None of the values below was calculated or measured; each is a machine-learned estimate of what the named method would yield. Some random noise has been added.

Our ML-estimated HSE06 estimate of the defect-pair binding energy for a defect pair in germanium with a single Co interstitial next to the C_i defect (remark: all defects neutral) is 1.7 eV.
Evaluating the interfacial segregation energy for the B-on-Ge substitution at the interface that Ge(001) forms with Ga (remark: an idealized interface) with ML-estimated r2SCAN gives -0.5 eV.
For the Ru(0001)/corundum-type In2O3(0001) boundary decorated with 3.8 atoms of N per square nanometre (remark: this method failed a lab check: a work of adhesion's change between two substrates), the ML-estimated r2SCAN+rVV10 relaxed separation work (lower of the values for leaving the impurity on the film or on the substrate) is about 0.72 J/m².
Evaluating the interstitial binding energy (relative to the existing neutral cluster and a distant neutral interstitial, positive if bound) for an interstitial Ta atom held at a vacancy with two As on neighbouring lattice sites in Si with ML-estimated HSE06 gives about 2.5 eV.
This section concerns hafnon, HfSiO4 with Cu occupying one Hf site sitting right next to a single Br atom replacing O, whose association energy (energy released on pairing, with all species neutral) in ML-estimated HSE06 is 6.96 eV.
System: interstitial Au at the interface of Au (fcc) on SiGe(001) (remark: an idealized interface); functional: ML-estimated r2SCAN; best-site segregation energy: -2.1 eV.
Result for the Ta/Si(110) interface with an interstitial Sc atom (remark: an idealized interface), ML-estimated r2SCAN level, interfacial dopant segregation energy: -2.54 eV.
With ML-estimated r2SCAN, the interfacial segregation energy (energy at the preferred interface site, taking the semiconductor interior as zero) for a single Ru interstitial located at the Si(111)/ZrGe boundary (remark: an idealized interface) is about -2.4 eV.
Here the work of separation (relaxed separated slabs minus the joined interface, per unit area, with the impurity on its preferred side) for Ta(110) deposited over 5.5e14 O atoms per square centimetre on polar orthorhombic hafnia-type HfO2(110) (remark: this method failed a lab check: a work of adhesion's change between two substrates) is given by ML-estimated r2SCAN+rVV10 as 1.6 J/m².
Turning to a single F atom replacing O and Zn occupying one Al site on neighbouring sites in rhombohedral LaAlO3, the ML-estimated HSE06 neutral complex binding energy amounts to 4.9 eV.
The ML-estimated r2SCAN segregation energy (energy change on moving the dopant from inside the semiconductor to its most stable interface site) for alpha-FeSi2 on Si(001) with an extra H atom between lattice sites at the interface (remark: an idealized interface) is -1.88 eV.
Density functional theory with ML-estimated r2SCAN puts the segregation energy (final minus initial energy as the dopant leaves the semiconductor interior for the best interface site) for the Fe_i defect at the interface of Ca (fcc) on Si(001) (remark: an idealized interface) at -1.8 eV.
Using ML-estimated r2SCAN+rVV10, we find that the relaxed work of separation for a film of Zn(0001) on LiGaO2(100) (β-NaFeO2 structure) with 4.2e14 C atoms per square centimetre at the interface (remark: this method failed a lab check: a work of adhesion's change between two substrates) is 1.4 J/m².
At the ML-estimated HSE06 level, the defect binding energy (pair and separate parts all uncharged, positive means bound) for the S_O substitutional defect as a nearest neighbour of interstitial Mo in bixbyite Sc2O3 is 0.0 eV.
